# Neural-network predictions for known or invented materials

Task: estimate the ML model of the study of a defect (r2SCAN+rVV10, against HSE06's band edges) result for a Na_Cd center in As4Cd2SiSn [I-4] (remark: further charges may be stable).
Answer: mid-gap defect formation energy in the most favourable chemical-potential limit 0.9 eV

Q: What does ML-r2SCAN with HSE06 band edges give for a Na_i center in boron nitride [P6_3mc] (in the growth that favours it most) (remark: further charges may be stable)?
A: The formation energy with the Fermi level at midgap is 8.0 eV.

Task: estimate the ML-r2SCAN with HSE06 band edges result for a Cl_O center in AcInO3 [P6_3cm] (in the growth that favours it most) (remark: further charges may be stable).
Answer: formation energy with the Fermi level at midgap 0.5 eV

Task: estimate the ML model of the study of a defect (r2SCAN, against HSE06's band edges) result for a H_i center in Ca2O3Sr [P-3m1] (remark: further charges may be stable).
Answer: mid-gap defect formation energy in the most favourable chemical-potential limit 1.3 eV